Estimates for ideal, clean interfaces

formula & theory & remark & work of separation [J/m²] \\
\hline
Ti(0001) in contact with rock salt-type VC(110) & ML-predicted r2SCAN+rVV10 & this method has passed no lab check, and failed one on pairs that react & 5.91 \\
P4/mbm Mo3B2(100) on Fm-3m Li2Se(110) & ML-predicted r2SCAN+rVV10 & this method failed a lab check: work of separation & 1.65 \\
Im-3m Nb(100) on P-3m1 BaMg2Bi2(0001) & ML-predicted r2SCAN+rVV10 & this method failed a lab check: work of separation & 1.9 \\
tetragonal Hf3Si2(100)/α-Al(110) interface & ML-predicted r2SCAN+rVV10 & - & 3.25 \\
cubic BaZrO3(100)/cubic Ba2MgWO6(100) interface & ML-predicted r2SCAN+rVV10 & - & 2.7 \\
tetragonal GeO2(100)/cubic NbRuSb(100) interface & ML-predicted r2SCAN+rVV10 & - & 1.65 \\
CsCl-type YbPd(111)/ilmenite-type CaSnO3(0001) interface & ML-predicted r2SCAN+rVV10 & this method failed a lab check: work of separation & 1.49 \\
tetragonal MoB(001)/orthorhombic WP2(010) interface & ML-predicted r2SCAN+rVV10 & - & 2.13 \\